# Predictions of a model fitted to DFT

When Y2GeSe7S2 (P21/m) is calculated with ML-r2SCAN, the net spin moment is 0.000 μ_B/atom.
When a neutral N vacancy in Ba5Si2N6 (C2/c) is calculated with ML-r2SCAN, the vacancy-induced change in total magnetic moment is 1.038 μ_B.